formula  method  remark  barrier height Φ_Bn [eV]
1L-HfSe₂ on a TiSe₂ electrode  ML-r²SCAN+rVV10 with HSE06 band edges  this method failed a lab check  0.66
1L-GeSe on a Ta(111) electrode  ML-r²SCAN+rVV10 with HSE06 band edges  this method failed a lab check  1.17
1L-GeS on a Pt₃Sn(111) electrode  ML-r²SCAN+rVV10 with HSE06 band edges  this method failed a lab check  1.18
1L-InSe on a VTe₂ electrode  ML-r²SCAN+rVV10 with HSE06 band edges  this method failed a lab check  0.78